Machine-learning estimates, not calculations

surrogate HSE06 predicts that a defect pair of magnesium at a substitutional site and an interstitial fluorine atom in cubic diamond (carbon) has a binding energy of the complex (neutral pair from neutral constituents, energy released on pairing) of 4.57 eV. ML-HSE06 gives Hf on Ge's site next to interstitial Cu in rutile GeO2 (P42/mnm) (remark: shallow levels aren't counted) a (+/2+) double donor level above the valence band of 1.79 eV. ML-estimated HSE06 gives a defect pair of a beryllium atom occupying a boron lattice site and a gallium atom occupying a boron lattice site in cubic boron nitride a binding energy of the complex (EF at midgap, energy released on pairing) of -0.16 eV. ML-estimated HSE06 gives interstitial palladium (Pd_i) diffusion in hafnium oxide (P21/c) (monoclinic, net charge 0) a migration barrier of 2.32 eV. ML-HSE06 gives B on Si's site next to interstitial vanadium (V, which isn't a vacancy) in 4H-SiC (P63mc) a binding energy of the complex (EF at the VBM, energy released on pairing) of 2.78 eV. surrogate HSE06 predicts that a defect pair of a germanium atom occupying a cerium lattice site and an interstitial nitrogen atom in ceria (CeO2) (Fm-3m) has a binding energy of the complex (Ge_Ce⁰ + N_i³⁺ -> (Ge_Ce-N_i)³⁺, energy released on pairing) of 1.56 eV. estimated HSE06 gives B on Al's site next to interstitial Co in alpha-Al2O3 (R-3c) a binding energy of the complex (B_Al⁰ + Co_i⁰ -> (B_Al-Co_i)⁰, energy released on pairing) of 1.67 eV. ML-HSE06 gives a defect pair of bismuth at a substitutional site and an interstitial lithium atom in germanium a binding energy of the complex (neutral pair from neutral constituents, energy released on pairing) of 0.06 eV. ML-HSE06 predicts that a defect pair of a hafnium atom occupying a gallium lattice site and a lanthanum atom occupying a gallium lattice site in gallium nitride has a binding energy of the complex (Hf_Ga⁺ + La_Ga⁰ -> (Hf_Ga-La_Ga)⁺, energy released on pairing) of 0.12 eV. ML-estimated HSE06 gives a defect pair of arsenic at a substitutional site and germanium at a substitutional site in silicon a binding energy of the complex (As_Si⁺ + Ge_Si⁰ -> (As_Si-Ge_Si)⁺, energy released on pairing) of -0.01 eV. ML-predicted HSE06 gives a defect pair of a copper atom occupying a gallium lattice site and an indium atom occupying a gallium lattice site in gallium phosphide a binding energy of the complex (Cu_Ga²⁻ + In_Ga⁰ -> (Cu_Ga-In_Ga)²⁻, energy released on pairing) of 0.03 eV. surrogate HSE06 predicts that a defect pair of a barium atom occupying a zinc lattice site and an interstitial nitrogen atom in zinc oxide (remark: shallow levels aren't counted) has a (-/0) acceptor level above the valence band of 1.8 eV. ML-predicted r²SCAN gives Ga migration by the interstitial mechanism in YF3 (Pnma) (orthorhombic, charge +1) a migration barrier of 0.94 eV. ML-estimated HSE06 gives a defect pair of a gallium atom occupying a silicon lattice site and a rhenium atom occupying a silicon lattice site in disilicon dinitride oxide (Cmc21) (remark: shallow levels aren't counted) a (-/0) acceptor level above the valence band of 3.81 eV. surrogate HSE06 predicts that a defect pair of an arsenic vacancy and an interstitial cobalt atom in gallium arsenide (remark: shallow levels aren't counted) has a (0/2+) transition level above the valence band of 0.36 eV. surrogate HSE06 predicts that a defect pair of a carbon atom occupying an oxygen lattice site and a gallium atom occupying an oxygen lattice site in cubic yttrium oxide (remark: shallow levels aren't counted) has a (0/+) donor level below the conduction band of 2.03 eV. estimated HSE06 predicts that a defect pair of a sulfur atom occupying a nitrogen lattice site and an interstitial oxygen atom in beta-silicon nitride (remark: shallow levels aren't counted) has a (3-/-) transition level above the valence band of 5.61 eV. surrogate r²SCAN gives interstitial vanadium diffusion in silica (P3221) (α-quartz, triply positive) a migration barrier of 0.54 eV. ML-HSE06 predicts that a defect pair of a tin atom occupying a titanium lattice site and an yttrium atom occupying a titanium lattice site in rutile (titanium dioxide) has a binding energy of the complex (neutral pair from neutral constituents, energy released on pairing) of -0.06 eV. ML-estimated HSE06 gives a defect pair of a copper atom occupying a zirconium lattice site and an yttrium atom occupying a zirconium lattice site in monoclinic zirconia a binding energy of the complex (Cu_Zr⁺ + Y_Zr⁰ -> (Cu_Zr-Y_Zr)⁺, energy released on pairing) of 1.04 eV. ML-estimated HSE06 gives a defect pair of a sulfur atom occupying an oxygen lattice site and a titanium atom occupying an indium lattice site in c-indium oxide a binding energy of the complex (S_O⁰ + Ti_In⁺ -> (S_O-Ti_In)⁺, energy released on pairing) of 0.05 eV. surrogate HSE06 predicts that a defect pair of an arsenic atom occupying an aluminum lattice site and an interstitial hydrogen atom in aluminum nitride (remark: shallow levels aren't counted) has a (3-/-) transition level above the valence band of 5.48 eV. estimated HSE06 gives Sc on Si's site next to Ti on Hf's site in HfSiO4 (I41/amd) a binding energy of the complex (Sc_Si⁻ + Ti_Hf⁻ -> (Sc_Si-Ti_Hf)²⁻, energy released on pairing) of -0.12 eV. ML-estimated r²SCAN predicts that interstitial silicon (Si_i) diffusion in yttrium oxyfluoride (R-3m) (rhombohedral, net charge +4) has a migration barrier of 2.18 eV. surrogate HSE06 gives a defect pair of a bromine atom occupying a selenium lattice site and a chlorine atom occupying a selenium lattice site in 2H-tungsten diselenide (P63/mmc) (remark: shallow levels aren't counted) a (+/2+) double donor level below the conduction band of 0.53 eV. ML-HSE06 gives a defect pair of a phosphorus vacancy and an interstitial lithium atom in indium phosphide a binding energy of the complex (V_P⁺ + Li_i⁺ -> (V_P-Li_i)²⁺, energy released on pairing) of 0.06 eV. ML-HSE06 gives a defect pair of a copper atom occupying a lanthanum lattice site and an interstitial nitrogen atom in rhombohedral perovskite lanthanum aluminate a binding energy of the complex (EF at midgap, energy released on pairing) of 1.19 eV. surrogate HSE06 predicts that a defect pair of an arsenic atom occupying a gallium lattice site and an indium-on-oxygen antisite in IGZO (P2/m) (alloy in an ordered configuration) has a binding energy of the complex (EF at the CBM, energy released on pairing) of 1.78 eV. ML-predicted r²SCAN gives diffusion of oxygen-site selenium via oxygen vacancies in gallium oxide (C2/m) (β-phase, doubly positive) a migration barrier of 2.44 eV. ML-estimated HSE06 gives a defect pair of a niobium atom occupying a tin lattice site and an interstitial vanadium atom in rutile tin dioxide (P42/mnm) (remark: shallow levels aren't counted) a (0/+) donor level above the valence band of 2.78 eV. surrogate HSE06 gives interstitial H next to interstitial K in zinc-blende ZnS (F-43m) a binding energy of the complex (H_i⁺ + K_i⁺ -> (H_i-K_i)²⁺, energy released on pairing) of -0.19 eV. surrogate HSE06 gives a defect pair of a magnesium atom occupying a scandium lattice site and an interstitial potassium atom in cubic scandium oxide (Ia-3) (remark: shallow levels aren't counted) a (0/+) donor level above the valence band of 0.45 eV.